# Properties predicted by machine learning for known or invented materials (not first-principles results)

Compound & Symmetry & Case & Theory & Ionization energy [eV] \\
\hline
ScGeBO₅(001) & #15 & from the bulk band edges & ML-HSE06 & 8.28 \\